Estimates from a network trained on simulations for materials that may not exist (not simulated directly):

Task: estimate the ML-r2SCAN meta-GGA result for TaSrF$_{7}$ (space group P$\bar{1}$, #2) (300 K).
Answer: heat-carrier mean free path (median) 3.63 nm

Q: What does ML-r2SCAN+rVV10 give for DySmTeS$_{6}$ (space group C2/m, #12) (300 K)?
A: The heat-carrier mean free path (median) is 38 nm.

Task: estimate the ML-r2SCAN meta-GGA result for Hg$_{5}$CaSe$_{6}$ (space group C2/m, #12) (300 K).
Answer: heat-carrier mean free path (median) 5.0 nm

Q: What does ML-r2SCAN meta-GGA give for disodium tellurate (space group C2/m, #12) (300 K)?
A: The heat-carrier mean free path (median) is 12.9 nm.